HoNiSb(110) (F$\bar{4}$3m) on InP(110) (F$\bar{4}$3m) / ML-r²SCAN+rVV10 with HSE06 band edges (remark: 4f levels left out) / barrier height for holes going from the film to the substrate 1.04 eV
calcium platinum neptunium oxide (CaPtNpO$_{6}$) (P$\bar{3}$1c) / ML-DFT (r2SCAN) / optical dielectric constant 5.25
indium gallium selenide (InGa$_{2}$Se$_{3}$) (C2/m), (20$\bar{1}$) face / ML-DFT (r2SCAN) / ionization potential 5.70 eV
KIF (I4/mmm) / ML-r²SCAN+rVV10 / m$_{h}$* 1.96 m0
dysprosium titanium oxide (Dy$_{8}$Ti$_{4}$O$_{19}$) (P$\bar{1}$) / ML-hybrid DFT (HSE06) (remark: 4f levels left out) / predicted electronic band gap 1.69 eV
Bi$_{2}$Te$_{3}$(0001) (R$\bar{3}$m)/ZnTiO$_{3}$(0001) (R$\bar{3}$) / ML-r²SCAN+rVV10 (remark: this method failed a lab check) / ideal work of separation 0.41 J/m^2
lutetium zinc selenide (LuZn$_{4}$Se$_{2}$) (P4$_{2}$/mnm), (201) face / ML-DFT (r2SCAN) / work function φ 3.88 eV
V contact to AlN(000$\bar{1}$) / ML-r²SCAN with HSE06 band edges (remark: this method failed a lab check) / Schottky barrier to the conduction band 1.61 eV